Machine-learning estimates, not calculations

The Mg_Ga-Sb_Ga complex in wurtzite GaN was studied in ML-estimated HSE06, where its binding energy (positive if they attract) (between neutral defects) equals 3.97 eV.
Be in place of one Ga atom paired with La replacing a Ga atom in beta-Ga2O3 (C2/m) was studied in ML-HSE06, where its neutral-state association energy equals 0.61 eV.
A H interstitial next to a Na interstitial in HfO2 (Pca21) was studied in surrogate HSE06, where its binding energy (attraction positive) for H_i(+1) + Na_i(+1) → H_i–Na_i(+2) equals -0.08 eV.
Ca occupying one Sc site immediately neighbouring Mo on the Sc sublattice in cubic Sc2O3 (Ia-3) was studied in ML-predicted HSE06, where its energy gain upon Ca_Sc(-1) + Mo_Sc(+2) → Ca_Sc–Mo_Sc(+1) equals 0.63 eV.
Substitutional S on the O site adjacent to an interstitial C atom in alpha-quartz SiO2 was studied in ML-estimated HSE06, where its binding energy with pair and constituents neutral equals 1.07 eV.
The 1NN complex of an interstitial Cu atom with one Ti atom in place of a host Si atom in 4H-SiC was studied in ML-HSE06, where its binding energy (positive if they attract) (Ti_Si(0) + Cu_i(-1) → Ti_Si–Cu_i(-1)) equals 0.88 eV.
A complex of P in place of one Hf atom and a Na atom at an interstitial site in Hf0.5Zr0.5O2 in hafnia's polar orthorhombic form, with Hf and Zr in alternate (001) planes was studied in ML-estimated HSE06, where its charge-neutral pair binding energy equals 2.18 eV.
Within estimated HSE06, a complex of an extra Co atom between lattice sites and a single Pt atom replacing Si at nearest-neighbour separation in silicon is found to have a pair binding energy (Pt_Si(-1) + Co_i(0) → Pt_Si–Co_i(-1)) of 1.22 eV.
Within ML-HSE06, one Si atom in place of a host Zr atom adjacent to an interstitial Co atom in monoclinic ZrO2 is found to have a complex binding energy, Si_Zr(0) + Co_i(+3) → Si_Zr–Co_i(+3) of 1.24 eV.
The C_O-Mo_Si complex in sinoite (Si2N2O) was studied in ML-predicted HSE06, where its equilibrium binding energy at the valence band's top equals 0.2 eV.
Aluminum in place of one indium atom next to calcium replacing an indium atom in bixbyite In2O3 was studied in estimated HSE06, where its charge-neutral pair binding energy equals 0.44 eV.
Within ML-estimated HSE06, an interstitial H atom next to one Fe atom in an interstitial position in rock-salt MgO is found to have a binding energy associated with Fe_i(+2) + H_i(+1) → Fe_i–H_i(+3) of -0.56 eV.
Within ML-HSE06, a missing indium atom beside phosphorus replacing an oxygen atom in InGaZnO4 (P2/m) (an ordered alloy) is found to have a complex binding energy, P_O(+3) + v_In(-3) → P_O–v_In(0) of 4.87 eV.
Within ML-HSE06, H at an interstitial site next to Ca occupying one Zn site in zinc-blende ZnSe (F-43m) is found to have a binding energy (positive if they attract) (between neutral defects) of 0.15 eV.
Within estimated HSE06, Ag on C's site next to Ti on C's site in diamond is found to have a binding energy (positive if they attract) (Fermi level at the valence band's top) of 4.19 eV.
The Y_Ga-H_i pair in CuAu-I ordered InGaAs2 (an ordered alloy) was studied in ML-HSE06, where its binding energy with the Fermi level at the conduction band's bottom equals 0.25 eV.
N on O's site next to interstitial H in wurtzite BeO was studied in ML-HSE06, where its binding energy (attraction positive) for N_O(-1) + H_i(+1) → N_O–H_i(0) equals 3.11 eV.
The Ag_Si substitutional defect directly beside Be substituting for Si in β-Si3N4 (P63/m) was studied in estimated HSE06, where its binding energy of the complex formed via Ag_Si(-1) + Be_Si(-1) → Ag_Si–Be_Si(-2) equals 0.42 eV.
The As_Al-P_Al pair in α-Al2O3 (R-3c) was studied in ML-HSE06, where its reaction energy gain for As_Al(0) + P_Al(0) → As_Al–P_Al(0) equals 1.13 eV.
A nearest-neighbor pair of N in place of one Al atom and Li on the Al site in wurtzite AlN (P63mc) was studied in ML-estimated HSE06, where its pair binding energy at total charge +1 equals 2.05 eV.
A complex of C on the Te site and an O atom at an interstitial site in zinc-blende CdTe (F-43m) was studied in estimated HSE06, where its complex binding energy with E_F at the valence band's top equals 0.94 eV.
The nearest-neighbour configuration of the Sr_B substitutional defect and the Y_B substitutional defect in cubic BN was studied in surrogate HSE06, where its binding energy of the 0 complex equals 0.96 eV.
Within estimated HSE06, the Mg_Y-Sn_Y complex in cubic Y2O3 is found to have a binding energy (positive if they attract) (Mg_Y(0) + Sn_Y(+1) → Mg_Y–Sn_Y(+1)) of 0.36 eV.
Within ML-predicted HSE06, substitutional Zn on the Mo site and one Fe atom in an interstitial position side by side in 2H-MoS2 (P63/mmc) is found to have a binding energy (positive if they attract) (Zn_Mo(-1) + Fe_i(+2) → Zn_Mo–Fe_i(+1)) of 1.65 eV.